Approximate values: calculated results with some random noise added.

With exchange and correlation described by approximate DFT (r2SCAN), the energy change on moving the impurity from bulk silicon to the interface for H as an interstitial at the interface of Si0.5Ge0.5 on Si(111) (1.95×10¹⁴ per cm²) (remark: the alloy is an ordered stand-in) is -0.04 eV.
Note on a tin–silicon defect pair (Sn_Ga–Si_Ga) in InGaZnO₄ (P2/m, ordered alloy phase): E_b for neutral defects (positive means attraction) with approximate hybrid DFT (HSE06) is about -0.55 eV.
Based on approximate r²SCAN+rVV10, the rigid work of separation for the Ta(100)–ML h-BN interface is estimated at 1.39 J m-2.
With approximate r²SCAN+rVV10, the rigid work of separation for the W(110)–ML GaSe interface (remark: the sheet didn't stay whole) is 1.53 J m-2.
When interstitial Cl at the Ge/Si₀.₂₅Ge₀.₇₅(001) interface (areal density 0.79 × 10¹⁴ cm⁻²) (remark: another sort of site lies lower; the alloy is an ordered stand-in) is treated with approximate DFT (r2SCAN), the segregation energy from bulk Si₀.₂₅Ge₀.₇₅ is about 0.1 eV.
The approximate r²SCAN (VASP, relaxed, k points: 6) prediction for the n-SBH change of B substituting for Si in plane 5 (site 1, 4 Si neighbors) at the a-Ti₀.₅₀Si₀.₅₀/Si interface, sample 3 is 0.93 eV.
Method: approximate hybrid DFT (HSE06); property: conduction band offset E_c(AlAs) − E_c(GaAs); structure: the AlAs-on-GaAs(001) heterointerface; value: 0.1 eV.
The approximate r²SCAN (Ansatz, on VASP's structure, cells: 2) functional places the segregation energy E_seg from the bulk for As substituting for Si in plane 5 (site 4, 4 Si neighbors) at the a-Ti₀.₅₀Si₀.₅₀/Si interface, sample 14 at about -0.3 eV.
What does approximate PBE0 give for the E_b for Ga_Hf⁻ + V_O²⁺ -> (Ga_Hf–V_O)⁺ (positive means attraction) of a vacancy–gallium defect pair (V_O–Ga_Hf) in HfZrO₄ (Pc, ordered alloy phase)? 1.29 eV.
Within approximate hybrid DFT (HSE06), the energy change on moving the impurity from bulk germanium to the interface for tin occupying Ge or Si lattice sites at the interface of germanium on (110)-oriented silicon (areal density 1.59 × 10¹⁴ cm⁻²) comes to -0.01 eV.
This section concerns MnTc on amorphous ZrO2 (remark: a learned potential made the glass), whose unrelaxed work of adhesion in approximate DFT (r2SCAN) is 2.7 J m-2.
Going by approximate DFT (r2SCAN), the max. E_TS over solute jumps for Se migration by the vacancy mechanism in ZnS (F-43m, zinc-blende, on S's site, paired with a vacancy of S, charge +2) should be 1.8 eV.
The approximate DFT (r2SCAN) functional places the upper-bound migration barrier for 3D percolation for diffusion of interstitial hydrogen in orthorhombic YF₃ (+1 charge state) at about 0.74 eV.
Approximate r²SCAN with HSE06 band edges predicts the Schottky barrier height for electrons for the V₃Si–InGaAs₂(110) interface (remark: this method failed a lab check: a barrier's change between two contacts on one III–V crystal; this method failed a lab check: a barrier's change between two nitrides or other such compounds on Si or Ge) to be about 0.04 eV.
Entry for a hydrogen–vacancy defect pair (Hᵢ–V_La) in rhombohedral LaAlO₃ (remark: the host may rearrange around v_La–H_i(0)): approximate hybrid DFT (HSE06) E_b for neutral defects (positive means attraction) = about 6.88 eV.
